Estimates, from a fitted model

Columns: ML-estimated Debye temperature [kelvin]; ML-estimated bulk modulus [GPa]; ML-estimated modulus of elasticity [GPa]; ML-estimated volume per atom [Å³]
BeSnAs2 is 347, 70, 103, 21.8
AlNi$_2$Pd is 389, 170, 183, 12.43
SrZn3 is 271, 46.4, 71, 21.6
Ti$_3$Tl$_2$ (No. 194) is 231, 98, 106, 19.33
MgSbSi$_2$ is 331, 59, 79, 23.3
AuCo is 249, 169, 145, 14.13
Cd$_2$PbSe$_3$ is 159, 38.2, 41.3, 27.5
Ge$_3$PtZr (No. 107) is 303, 134, 153, 17.41
PSiRu2 is 447, 223, 274, 13.05
EuIrSi is 215, 116, 92, 20.6
Co$_6$SiW$_6$ is 395, 317, 359, 12.85
SnTe$_2$ is 153, 29.0, 36.7, 31.5
Tb0.27La0.73RhIn5 is 241, 74, 101, 23.4
Fe$_{0.9}$Ni$_{0.1}$ is 421, 146, 182, 11.92
Cu$_{12}$Ta is 310, 147, 147, 12.23
FePrRu$_3$ is 243, 162, 134, 16.49
GeO$_3$Sn is 323, 28.1, 74, 15.04
TiNbGe is 415, 153, 229, 16.57
V$_{0.92}$Zr$_{0.08}$ (No. 229) is 353, 155, 103, 14.62
AsIrRh2 is 302, 239, 218, 13.94
TbV6Ge6 (P6/mmm) is 511, 151, 247, 15.30
Al$_3$BIr is 426, 165, 225, 13.33
Ge$_3$Os is 352, 151, 205, 16.40
Ba2NbO4 is 344, 102, 122, 16.42